Wherever a method is named below, the value is a machine-learned estimate of what it would give, not a calculation or measurement. Some random noise has been added.

For interstitial Nb as a nearest neighbour of substitutional Sc on the In site in InGaAs2 (P-4m2), we find the ML-HSE06 binding energy (cost of moving the two defects far apart, all species neutral) to be 1.0 eV.
Based on ML-HSE06, the defect-pair binding energy (all species neutral, positive for attraction) for rock-salt MgO with Hf substituting for Mg sitting right next to interstitial Al is estimated at 1.2 eV.
Estimated pair stabilization energy (energy saved by combining two neutral defects into a neutral complex) for a pair of adjacent defects in cubic BN comprising a single Ag atom replacing B and a single Bi atom replacing N (ML-HSE06): 1.44 eV.
We report the ML-HSE06 neutral-state binding energy for Ca on the Mo sublattice and the Hf-on-Mo substitution in adjacent positions in the monolayer MoS2 lattice as 0.8 eV.
With exchange and correlation described by ML-HSE06, the binding energy for the first-neighbour pair formed by substitutional Sb on the Se site and one Pd atom in place of a host Mo atom in monolayer MoSe2 (remark: all defects neutral) is about 1.30 eV.
ML-HSE06 predicts the pair binding energy (energy of the isolated neutral defects minus that of the neutral pair) for the first-neighbour pair formed by substitutional Na on the Mo site and S at an interstitial site in bulk 2H-MoS2 to be 1.3 eV.
ML-HSE06 | the 1NN complex of a single S atom replacing O with one P atom in place of a host Hf atom in HfZrO4 (Pc) | defect-pair binding energy (all species neutral, positive for attraction) | 1.14 eV
ML-HSE06 puts the binding energy (separated minus paired, all defects neutral) for a single Br atom replacing C and an interstitial Cl atom on neighbouring sites in 3C-SiC at about 1.7 eV.
Based on ML-HSE06, the pair binding energy for Ru substituting for Ga and Te at a site normally held by Sb on neighbouring sites in GaSb (remark: all defects neutral) is estimated at about 0.3 eV.
As for the first-neighbour pair formed by a single Pd interstitial and an extra Ru atom between lattice sites in zinc-blende BAs, the binding energy (neutral pair relative to its separate neutral parts, positive if bound) with ML-HSE06 comes out at 1.2 eV.
Within ML-HSE06, the pair stabilization energy (energy saved by combining two neutral defects into a neutral complex) for one Sc atom in an interstitial position directly beside the Br_O substitutional defect in polar orthorhombic HfO2 comes to -0.9 eV.
This section concerns interstitial W and a single Co atom replacing Ti in adjacent positions in the rutile TiO2 lattice, whose defect binding energy (pair and separate parts all uncharged, positive means bound) in ML-HSE06 is about 3.5 eV.
Density functional theory with ML-HSE06 puts the binding energy (energy released when two neutral defects form a neutral pair) for a pair of adjacent defects in InGaAs2 (P-4m2) comprising Al substituting for Ga and a single Ga vacancy at 0.36 eV.
